Surrogate-model predictions

zinc-blende GaSb, Hf(i)^0
functional: ML-predicted r2SCAN
activation energy for migration: 1.45 eV

Al2O3, As on interstitial sites in charge state +3, corundum
functional: surrogate r2SCAN
rate-limiting migration barrier: 2.94 eV